{"formula": "amorphous Si71Al17Nb12 oxide", "xc": "ML-DFT (r2SCAN)", "remark": "a learned potential made the glass", "static dielectric constant": 5.0}
{"formula": "amorphous phosphorus tantalum oxide (P0.5Ta0.5O2.5)", "xc": "ML-DFT (r2SCAN)", "remark": "a learned potential made the glass", "static dielectric constant": 11}
{"formula": "amorphous barium silicon boron titanium oxide (Si/(Ba+Si+B+Ti) = 0.31, B/(Ba+Si+B+Ti) = 0.16, Ti/(Ba+Si+B+Ti) = 0.07)", "xc": "ML-DFT (r2SCAN)", "remark": "a learned potential made the glass", "static dielectric constant": 11}
{"formula": "a-NaAlON (58.5 at.% Na, 6.5 at.% Al, 26.9 at.% O and 8 at.% N)", "xc": "ML-DFT (r2SCAN)", "remark": "a learned potential made the glass", "static dielectric constant": 10}
{"formula": "a-AlBaSiON (18.6 at.% Al, 12.7 at.% Ba, 11 at.% Si, 48.6 at.% O and 9.2 at.% N)", "xc": "ML-DFT (r2SCAN)", "remark": "a learned potential made the glass", "static dielectric constant": 10}
{"formula": "amorphous Ga27Te65Se8", "xc": "ML-DFT (r2SCAN)", "remark": "a learned potential made the glass", "static dielectric constant": 22}
{"formula": "amorphous tin indium gallium tungsten oxide (In/(Sn+In+Ga+W) = 0.32, Ga/(Sn+In+Ga+W) = 0.16, W/(Sn+In+Ga+W) = 0.08)", "xc": "ML-DFT (r2SCAN)", "remark": "a learned potential made the glass", "static dielectric constant": 15}
{"formula": "a-SiAlON (19.9 at.% Si, 17 at.% Al, 58.7 at.% O and 4.4 at.% N)", "xc": "ML-DFT (r2SCAN)", "remark": "a learned potential made the glass", "static dielectric constant": 5.9}
{"formula": "amorphous zirconium aluminum lanthanum niobium oxide (Al/(Zr+Al+La+Nb) = 0.28, La/(Zr+Al+La+Nb) = 0.2, Nb/(Zr+Al+La+Nb) = 0.13)", "xc": "ML-DFT (r2SCAN)", "remark": "a learned potential made the glass", "static dielectric constant": 20}
{"formula": "amorphous silicon boron oxide (B/(Si+B) = 0.31)", "xc": "ML-DFT (r2SCAN)", "remark": "a learned potential made the glass", "static dielectric constant": 3.6}
{"formula": "amorphous aluminum barium phosphorus hafnium oxide (Ba/(Al+Ba+P+Hf) = 0.29, P/(Al+Ba+P+Hf) = 0.25, Hf/(Al+Ba+P+Hf) = 0.09)", "xc": "ML-DFT (r2SCAN)", "remark": "a learned potential made the glass", "static dielectric constant": 9}
{"formula": "Sn–Ge–Sb metallic glass (63 at.% Sn, 5 at.% Ge and 32 at.% Sb)", "xc": "ML-DFT (r2SCAN)", "remark": "a learned potential made the glass", "static dielectric constant": 31}
{"formula": "a-Sn–As–Se (21 at.% Sn, 21 at.% As and 58 at.% Se)", "xc": "ML-DFT (r2SCAN)", "remark": "a learned potential made the glass", "static dielectric constant": 19}
{"formula": "amorphous hafnium titanium lanthanum oxide (Ti/(Hf+Ti+La) = 0.29, La/(Hf+Ti+La) = 0.07)", "xc": "ML-DFT (r2SCAN)", "remark": "a learned potential made the glass", "static dielectric constant": 22}
{"formula": "amorphous La65Y25Hf10 oxide", "xc": "ML-DFT (r2SCAN)", "remark": "a learned potential made the glass", "static dielectric constant": 24}
{"formula": "a-Ag–Ge–Si–S (13 at.% Ag, 32 at.% Ge, 8 at.% Si and 47 at.% S)", "xc": "ML-DFT (r2SCAN)", "remark": "a learned potential made the glass", "static dielectric constant": 17}
{"formula": "amorphous tin zinc zirconium oxide (Zn/(Sn+Zn+Zr) = 0.28, Zr/(Sn+Zn+Zr) = 0.12)", "xc": "ML-DFT (r2SCAN)", "remark": "a learned potential made the glass", "static dielectric constant": 16}
{"formula": "amorphous tantalum hafnium zirconium oxide (Hf/(Ta+Hf+Zr) = 0.14, Zr/(Ta+Hf+Zr) = 0.13)", "xc": "ML-DFT (r2SCAN)", "remark": "a learned potential made the glass", "static dielectric constant": 19}
{"formula": "amorphous niobium tantalum oxide (Nb0.74Ta0.26O2.5)", "xc": "ML-DFT (r2SCAN)", "remark": "a learned potential made the glass", "static dielectric constant": 23}
{"formula": "amorphous aluminum silicon titanium lutetium oxide (Si/(Al+Si+Ti+Lu) = 0.26, Ti/(Al+Si+Ti+Lu) = 0.12, Lu/(Al+Si+Ti+Lu) = 0.09)", "xc": "ML-DFT (r2SCAN)", "remark": "a learned potential made the glass", "static dielectric constant": 9}
{"formula": "amorphous tantalum bismuth titanium oxide (Bi/(Ta+Bi+Ti) = 0.28, Ti/(Ta+Bi+Ti) = 0.26)", "xc": "ML-DFT (r2SCAN)", "remark": "a learned potential made the glass", "static dielectric constant": 25}
{"formula": "a-Ge–Te–Se (64 at.% Ge, 9 at.% Te and 27 at.% Se)", "xc": "ML-DFT (r2SCAN)", "remark": "a learned potential made the glass", "static dielectric constant": 24}
{"formula": "a-ITZO (Sn:Zn:In = 54:36:10)", "xc": "ML-DFT (r2SCAN)", "remark": "a learned potential made the glass", "static dielectric constant": 15}
{"formula": "amorphous silicon zinc hafnium oxide (Zn/(Si+Zn+Hf) = 0.27, Hf/(Si+Zn+Hf) = 0.09)", "xc": "ML-DFT (r2SCAN)", "remark": "a learned potential made the glass", "static dielectric constant": 6.5}